Estimates, from a fitted model

V5B2Pb (ML-estimated hardness: 11 GPa)
Using tetragonal Mn2.15Ir4.8Rh0.2B2 (P4/mbm)? Its ML-estimated Vickers hardness H_V is 5.5 gigapascals.